Estimates, from a fitted model

Columns: ML-estimated electron effective mass [m₀]; ML-estimated Young's modulus [gigapascals]; ML-estimated enthalpy of formation [eV per atom]
Sr0.98Yb0.02SnO3 is 0.381 213 -2.62
CdKP is 0.113 54 -0.48
AuBr7Se is 1.16 14.0 -0.19
HoBrO is 0.73 69 -3.29
InN0.9O0.1 is 0.066 142 -0.20
monoclinic SbI [C2/m, No. 12] is 0.219 21.2 -0.21
CaGaInO4 is 0.312 143 -2.48
Sn3Zn6P8 is 0.186 103 -0.29
AgK2Br2I is 0.377 20.8 -1.42
SiC0.9Ti0.1 is 0.72 326 -0.31
RbHgSb is 0.0497 33.6 -0.39
Zn2.97Ba0.03N2 is 0.085 160 -0.10
CsPW2O9 is 1.50 91 -2.34
Sc2CF2 is 0.63 163 -2.73
Al0.51Ga0.49N is 0.291 302 -1.21
LaHSO5 [P21/c] is 28.3 83 -2.39